Estimates, from a fitted model

Columns: ML-estimated band gap [eV]; ML-estimated isotropic shear modulus [GPa]; ML-estimated compression modulus [GPa]; ML-estimated melting point [kelvin]; ML-estimated thermal conductivity [W/(m K)]
Ba<sub>0.2</sub>Sr<sub>0.8</sub>In<sub>2</sub>Se<sub>4</sub> is 2.26, 17.7, 32.2, 1230, 0.79
CsNbSi<sub>2</sub>O<sub>7</sub> is 4.52, 42.8, 65, 1660, 1.8
Hg12Si17(B4O29)2 is 4.29, 46.7, 110, 1223, 2.4
BaSe0.95O0.05 is 3.34, 22.7, 41.4, 1993, 3.1
Rb<sub>2</sub>TaAgSe<sub>4</sub> is 2.26, 6.8, 15.8, 1023, 0.65
PNiO3 is 4.11, 54, 94, 1480, 6.5
In(AlS2)3 is 3.31, 21.6, 39.6, 1359, 1.3
Ca<sub>0.06</sub>OZn<sub>0.94</sub> is 3.27, 40.0, 134, 1944, 11
K<sub>3</sub>BiBr<sub>6</sub> is 2.82, 6.5, 12.8, 771, 0.42
Mg<sub>0.963</sub>Cd<sub>0.107</sub>Ga<sub>1.94</sub>O<sub>4</sub> is 5.05, 83, 181, 2053, 9
Pb<sub>0.95</sub>In<sub>0.05</sub>Te<sub>0.55</sub>Se<sub>0.35</sub>S<sub>0.1</sub> is 0.37, 22.9, 43.2, 1119, 0.8
Pb<sub>4</sub>Se<sub>0.95</sub>Br<sub>6</sub>O<sub>0.05</sub> is 2.57, 9.7, 23.1, 733, 0.34
Cs3Bi0.2Sb1.8Br9 is 2.47, 7.2, 13.1, 944, 0.28
Te<sub>0.4</sub>Se<sub>0.6</sub>O<sub>2</sub> is 3.77, 17.3, 36.2, 791, 1.5
LaGa<sub>5</sub>O<sub>8</sub>(OH)<sub>2</sub> is 4.45, 55, 128, 1493, 2.9
Ga<sub>2</sub>S<sub>2.36</sub>Te<sub>0.64</sub> is 2.62, 22.5, 39.5, 1279, 2.4